However they are worded, all statements below give machine-learned estimates of the named method's results, not calculations or measurements. Some random noise has been added.

The ML-estimated HSE result for the binding energy (positive if they attract) (between neutral defects) of the complex formed by the zinc self-interstitial and nitrogen replacing selenium in cubic zinc monoselenide is 3.0 eV.
The short answer is that the ML-estimated HSE pairing energy (positive if bound) for neutral pair from neutral constituents for Br on As's site next to C on Ga's site in zinc-blende GaAs (F-43m) is 0.72 eV.
For the Li_W substitutional defect next to the Li_W substitutional defect in 1L WSe₂, ML-estimated HSE gives the pair binding energy (energy of the isolated neutral defects minus that of the neutral pair) as 0.6 eV.
As for a single C interstitial at the interface of AuSn on Si(110) (remark: an idealized interface), the segregation energy per atom (most stable interface position minus a position inside the semiconductor) with ML-estimated r²SCAN comes out at -1.98 eV.
Method: ML-estimated r²SCAN; property: best-site segregation energy; structure: interstitial Ta at the interface between V₃Ge and Si(111) (remark: an idealized interface); value: -2.4 eV.
What does ML-estimated r²SCAN give for the separation energy per unit area (after relaxation, impurity kept on the side that minimizes the energy) of CuZn(110) in contact with Zr-terminated 211 MAX-type Zr₂SnC(0001) across an interface containing O at a coverage of 2/3 ML (remark: not checked against measurements)? 0.28 J/m2.
The best-site segregation energy obtained with ML-estimated r²SCAN for Mg at a site normally held by Si at the NiGe (MnP type)/SiGe(110) interface (remark: an idealized interface) is about -2.8 eV.
With the ML-estimated HSE functional, the pairing energy (positive = bound) for neutral defects for the (Mo_{Si}–Pd_{Si}) defect complex in silicon-I works out to 0.8 eV.
The ML-estimated r²SCAN data give the interface segregation energy (lowest-energy interface site minus semiconductor bulk site) for Sn substituting for Ge at the Ge(110) face beneath a layer of YSi (remark: an idealized interface) as -0.3 eV.
Turning to a vacant hafnium site neighboring interstitial oxygen in HZO (Pc, No. 7, an ordered alloy), the ML-estimated HSE binding energy for neutral defects (isolated defects minus complex) amounts to 2.66 eV.
As for the defect in diamond cubic elemental silicon made by adding an extra Sc atom between lattice sites to a monovacancy with three In substituted in its first shell, the trapping energy (energy released when the neutral cluster binds one more neutral interstitial) with ML-estimated HSE comes out at 1.9 eV.
The binding energy (positive if they attract) (between neutral defects) obtained with ML-estimated HSE for a complex of the Na interstitial and the Ti interstitial in cubic GaAs is 0.8 eV.
The ML-estimated r²SCAN data give the interfacial dopant segregation energy for In on the Ge sublattice at the boundary between Ge(111) and a film of Hf₅Ge₃ (remark: an idealized interface) as about -0.7 eV.
The ML-estimated r²SCAN prediction for the relaxed interfacial work of separation of the Ru(0001)/ZrO₂(1̄11) (baddeleyite type) interface after the addition of Cr at 13.5 atoms per nm² (remark: not checked against measurements) is 2.3 J/m2.
Estimated binding energy (positive if they attract) (between neutral defects) for a tellurium substitutional adjacent to hydrogen in an interstitial position in Ge (ML-estimated HSE): 1.3 eV.
Density functional theory with ML-estimated HSE puts the total binding energy (fully separated minus clustered, neutral charge states throughout) for a vacant site bordered by one Sb and two N in substitutional positions in diamond-cubic Ge (Fd-3m) at about 5.0 eV.
ML-estimated HSE binding energy (positive if they attract) (between neutral defects) for the ruthenium interstitial neighboring substitutional cadmium on the germanium site in zinc blende SiGe (F-43m, ordered alloy phase): 1.64 eV.
